{"compound": "CaSnO₃/SrₓCa₁₋ₓZrO₃ (x = 0.5) heterostructure (substrate: BaGeO₃(001))", "method": "an ML model of a dielectric-dependent hybrid+SOC", "remark": "this method failed a lab check", "barrier height for holes going from CaSnO₃ to Sr₀.₅Ca₀.₅ZrO₃ [eV]": -0.28}
{"compound": "β-Al0.25Ga1.75O3/β-Al1.25In0.25Ga0.5O3 on β-In0.25Ga1.75O3(010)", "method": "an ML model of a dielectric-dependent hybrid+SOC", "remark": "this method failed a lab check", "barrier height for holes going from β-Al₀.₂₅Ga₁.₇₅O₃ to β-Al₁.₂₅In₀.₂₅Ga₀.₅O₃ [eV]": 0.19}